crystal  functional  unrelaxed work of separation [J/m²]
NbN (100)/1L MoSi$_{2}$N$_{4}$  ML-r2SCAN+rVV10  0.66
TiTe$_{2}$/1L SnSe$_{2}$  ML-r2SCAN+rVV10  0.25
ZrSiSe/1L WSi$_{2}$N$_{4}$  ML-r2SCAN+rVV10  0.31
IrO$_{2}$ (110)/1L WSi$_{2}$N$_{4}$  ML-r2SCAN+rVV10  0.55
Ru (10-10)/1L WSSe (S side down)  ML-r2SCAN+rVV10  1.55
Cd (10-10)/1L BiOCl  ML-r2SCAN+rVV10  0.27
monolayer PdS2 on HfTe2  ML-r2SCAN+rVV10  0.26
monolayer InSe on As(0001)  ML-r2SCAN+rVV10  0.23
MoSi$_{2}$ (110)/1L MoSe$_{2}$  ML-r2SCAN+rVV10  0.78
NiSi$_{2}$ (111)/1L PdSe$_{2}$  ML-r2SCAN+rVV10  1.84
TiN (110)/1L WSe$_{2}$  ML-r2SCAN+rVV10  1.03
Au (111)/1L ZrSe$_{3}$  ML-r2SCAN+rVV10  0.87
Ti (10-11)/1L SnO  ML-r2SCAN+rVV10  1.94
Ru (10-10)/1L SnS  ML-r2SCAN+rVV10  3.16
ZrTe$_{2}$/1L HfSe$_{2}$  ML-r2SCAN+rVV10  0.24
1T-TaS$_{2}$/1L PtS$_{2}$  ML-r2SCAN+rVV10  0.28